Rough figures, taken from calculations and perturbed at random

approximate HSE06 predicts that substitutional S on the O sublattice next to a F atom at an interstitial site in monoclinic HfO2 (P21/c) (remark: S_O–F_i can rearrange into a lower defect) has an energy of the +1/-1 transition below the conduction band bottom of 3.16 eV.
approximate HSE06 predicts that Si on Zr's site next to interstitial F in monoclinic ZrO2 (remark: Si_Zr–F_i(+1) can rearrange into a lower defect; Si_Zr–F_i can rearrange into a lower defect; the host may rearrange around Si_Zr–F_i(+1); the host may rearrange around Si_Zr–F_i(+2)) has a distance of the +2/+1 level below the conduction band of 4.6 eV.
approximate HSE06 gives a La_Ca substitution next to a Na_Ca substitution in fluorite CaF2 a transition level below conduction band (0/-1) of 0.45 eV.
approximate HSE06 predicts that As on Si's site next to a vacancy of Si in SiGe, ordered as zinc blende (the real alloy is random) (remark: As_Si–v_Si(-2) can rearrange into a lower defect; As_Si–v_Si(-3) can rearrange into a lower defect) has a charge transition level (-2/-3) below the conduction band minimum of -0.23 eV.
approximate HSE06 gives C at an O site next to N in place of one O atom in α-Al2O3 a CBM-referenced depth of ε(-1/-2) of 2.92 eV.
approximate HSE06 gives Al on Si's site in β-Si3N4 a charge transition level (0/-1) below the conduction band minimum of 4.99 eV.
approximate HSE06 predicts that a nearest-neighbor pair of N replacing an As atom and Cu in place of one Ga atom in zinc-blende GaAs has a charge transition level (0/-1) below the conduction band minimum of 1.23 eV.
approximate HSE06 gives Zr occupying one Al site next to Zr substituting for Al in wurtzite AlN (P63mc) a depth of the +2/+1 level below the CBM of 1.52 eV.
approximate HSE06 gives the Al_Ga-C_N pair in wurtzite GaN a distance of the 0/-1 level below the conduction band of 2.29 eV.
approximate HSE06 predicts that P on Si's site next to interstitial F in α-quartz SiO2 (remark: P_Si–F_i(0) is lower with its parts further apart) has a transition level below conduction band (+1/0) of 6.14 eV.
approximate HSE06 gives Zn occupying one Ga site next to the Be_Ga substitutional defect in β-Ga2O3 (remark: the host may rearrange around Be_Ga–Zn_Ga(+1)) a +1/0 transition level relative to the CBM (downward) of 3.55 eV.
approximate HSE06 predicts that Ti on the Hf site beside substitutional Sr on the Hf sublattice in Hf0.5Zr0.5O2 in hafnia's polar orthorhombic form, with Hf and Zr in alternate (001) planes (remark: the host may rearrange around Sr_Hf–Ti_Hf(0)) has a 0/-2 transition level relative to the CBM (downward) of 3.75 eV.